# Output of a DFT surrogate (not calculations)

[ML-r2SCAN] Pb4HgF10 (space group P4/mmm), at 300 K: frequency below which heat is carried (50%) = 32 cm-1
[ML-r2SCAN+rVV10] monoclinic AcKS4Sn (space group P21/m), at 300 K: frequency below which heat is carried (50%) = 28 cm-1
[ML-r2SCAN] trigonal Bi4Mg5Sr (space group P-3m1), at 300 K: frequency below which heat is carried (50%) = 36 cm-1
[ML-r2SCAN] rhombohedral B2CaO6Pt (space group R-3), at 300 K: frequency below which heat is carried (50%) = 79 cm-1
[ML-r2SCAN] triclinic F9LiNSi (space group P-1), at 300 K: frequency below which heat is carried (50%) = 53 cm-1
[ML-r2SCAN] tetragonal B2Ba2O14Si4Sr (space group I-42m), at 300 K: frequency below which heat is carried (50%) = 53 cm-1
[ML-r2SCAN+rVV10] tetragonal BaCaTe4 (space group P4/nbm), at 300 K: frequency below which heat is carried (50%) = 35 cm-1
[ML-r2SCAN] monoclinic GeO10Ra2Si3 (space group P21), at 300 K: frequency below which heat is carried (50%) = 44 cm-1
[ML-r2SCAN] orthorhombic NaNbS3 (space group Cmcm), at 300 K: frequency below which heat is carried (50%) = 94 cm-1
[ML-r2SCAN] tetragonal As4BeGe2Hg (space group I-4), at 300 K: frequency below which heat is carried (50%) = 34 cm-1
[ML-r2SCAN] orthorhombic BaGaH5 (space group Pmn21), at 300 K: frequency below which heat is carried (50%) = 40 cm-1
[ML-r2SCAN+rVV10] rhombohedral Bi2SSe2 (space group R3m), at 300 K: frequency below which heat is carried (50%) = 28 cm-1
[ML-r2SCAN] rhombohedral Ca2IN (space group R-3m), at 300 K: frequency below which heat is carried (50%) = 64 cm-1
[ML-r2SCAN+rVV10] rhombohedral DySb3Se6 (space group R-3m), at 300 K: frequency below which heat is carried (50%) = 28 cm-1
[ML-r2SCAN] triclinic Ag6Au2SSe3 (space group P-1), at 300 K: frequency below which heat is carried (50%) = 24 cm-1
[ML-r2SCAN+rVV10] monoclinic Ca2Se4Sn (space group P21/m), at 300 K: frequency below which heat is carried (50%) = 37 cm-1